A fitted model's guesses for possibly hypothetical materials.

| Crystal | Method | Remark | Conduction band offset (barrier for electrons) [eV] |
|---|---|---|---|
| amorphous B0.6Si0.4O1.03N0.44 on monolayer WS2 | ML-r²SCAN with hybrid band edges | a learned potential made the glass; this method failed a lab check | 2.7 |
| GaN covered by Hf$_{0.2}$Ge$_{0.8}$O$_2$ | ML-r²SCAN with hybrid band edges | a learned potential made the glass; this method failed a lab check | 1.2 |
| 4H-SiC covered by Ge$_{0.8}$Nd$_{0.2}$O$_{1.9}$ | ML-r²SCAN with hybrid band edges | a learned potential made the glass; this method failed a lab check; 4f levels left out | 0.1 |
| GaN covered by Ti$_{0.6}$Ga$_{0.4}$O$_{1.31}$N$_{0.33}$ | ML-r²SCAN with hybrid band edges | a learned potential made the glass; this method failed a lab check | 0.7 |
| amorphous Zr0.8Ga0.2O1.9 on monolayer WSe2 | ML-r²SCAN with hybrid band edges | a learned potential made the glass; this method failed a lab check | 1.0 |
| amorphous Ge0.9Nb0.1O1.9 on Ga2AsP | ML-r²SCAN with hybrid band edges | a learned potential made the glass; this method failed a lab check | 0.6 |
| SiGe$_3$ covered by PYO$_4$ | ML-r²SCAN with hybrid band edges | a learned potential made the glass; this method failed a lab check | 3.6 |
| 4H-SiC covered by Lu$_{0.8}$Hf$_{0.2}$O$_{1.6}$ | ML-r²SCAN with hybrid band edges | a learned potential made the glass; this method failed a lab check | 0.2 |